Machine-learning estimates, not calculations

Crystal & Symmetry & System & Theory & Remark & Result \\
\hline
rock-salt MgO & - & one Cl atom in an interstitial position adjacent to one Li atom in place of a host Mg atom & surrogate HSE06 & - & equilibrium binding energy at the valence band's top 1.11 eV \\
quartz-type GeO2 & - & interstitial Mo [+3] & estimated r2SCAN & - & rate-limiting migration barrier 1.04 eV \\
tungstenite (WS2) & P63/mmc & Sn on the W sublattice and Ti occupying one W site on neighbouring sites & surrogate HSE06 & - & charge-conserving binding energy for Sn_W(0) + Ti_W(0) → Sn_W–Ti_W(0) 0.05 eV \\
rutile SnO2 & - & substitutional Ti on the Sn sublattice beside N substituting for O & ML-predicted HSE06 & - & binding energy (positive if they attract) (between neutral defects) -0.06 eV \\
wurtzite GaN & P63mc & B_Ga-Co_i complex & estimated HSE06 & - & binding energy (positive if they attract) (B_Ga(0) + Co_i(+1) → B_Ga–Co_i(+1)) 0.78 eV \\
β-Ga2O3 & - & Se on O's site next to interstitial H & estimated HSE06 & shallow levels aren't counted & +5/+3 level, VBM-referenced 0.47 eV \\
diamond & - & interstitial F atom and the Ge-on-C substitution side by side & ML-predicted HSE06 & - & binding energy (positive if they attract) (Ge_C(0) + F_i(-1) + h⁺ → Ge_C–F_i(0)) 0.41 eV \\
monoclinic HfO2 & P21/c & complex of one Ni atom in an interstitial position and S on the O sublattice at nearest-neighbour separation & ML-predicted HSE06 & shallow levels aren't counted & E(-1/-2) − E_VBM 5.35 eV \\